Machine-learning estimates, not calculations

| Crystal | System | Method | Remark | Result |
|---|---|---|---|---|
| polar orthorhombic HfO2 | nearest-neighbor pair of a lithium atom at an interstitial site and carbon at an oxygen site | ML-estimated HSE06 | - | reaction energy gain for C_O(0) + Li_i(+1) → C_O–Li_i(+1) 0.5 eV |
| bixbyite Sc2O3 | nearest-neighbor pair of an extra, interstitial Cr atom and Mg on the Sc site | ML-estimated HSE06 | shallow levels aren't counted | transition level above valence band (-1/-2) 5.69 eV |